These notes report only estimates from a machine-learned model of what the named methods would give, not calculations or measurements. Some random noise has been added.

Method: ML-predicted r²SCAN; property: dopant segregation energy; structure: the antimony-on-Si substitution at an interface site in the Ru (hcp)/Si(110) stack (remark: an idealized interface); value: -1.1 eV.
For the H–Se complex (H_{Ge}–Se_{Ge}) in diamond-cubic germanium, ML-predicted HSE06 gives the complex binding energy (positive = bound) for neutral pair from neutral constituents as 1.9 eV.
Based on ML-predicted HSE06, the E_b (positive means attraction) for neutral defects for a nearest-neighbor Zn_i–C_Si pair in zinc-blende SiGe (#216, chemically ordered alloy) is estimated at 1.0 eV.
The entry for a single SB3V defect in Si records the ML-predicted HSE06 cluster binding energy (isolated neutral vacancy and dopants minus the neutral cluster) as about 5.0 eV.
For the Au_i defect in the interfacial region of HfGe/Si(110) (remark: an idealized interface), we find the ML-predicted r²SCAN interfacial segregation energy (energy at the preferred interface site, taking the semiconductor interior as zero) to be -2.4 eV.
In the case of Pb(111) deposited over 5.2 atoms/nm² of chlorine on Hf-terminated HfB$_2$(0001) (aluminium diboride type) (remark: this method has passed no lab check, and failed one on pairs that react), the relaxed film-substrate work of separation from ML-predicted r2SCAN+rVV10 is about 0.8 J/m².
Result for Au_Sc-Ni_Sc in cubic scandium oxide (Ia3̄), ML-predicted HSE06 level, E_bind for neutral defects (positive means attraction): 0.61 eV.
For a system consisting of a pair made of zinc in an interstitial position and substitutional rhenium in diamond-cubic germanium, the ML-predicted HSE06 E_b for neutral defects (energy released on pairing) is about 2.5 eV.
Estimated impurity-modified work of separation for ScPO$_4$(100) (zircon type) covered first with 3/4 ML of chlorine and then with Rh(001) (remark: this method failed a lab check: a work of adhesion's change between two substrates) (ML-predicted r2SCAN+rVV10): about 0.4 J/m².
ML-predicted HSE06 puts the binding energy (positive if they attract) (between neutral defects) for a substitutional Re atom neighboring Co at an interstitial site in diamond-cubic Ge (Fd-3m, No. 227) at about 1.67 eV.
The ML-predicted r²SCAN segregation energy (final minus initial energy as the dopant leaves the semiconductor interior for the best interface site) for the Cr_i defect at the interface of Li on Ge(111) (remark: an idealized interface) is about -1.6 eV.
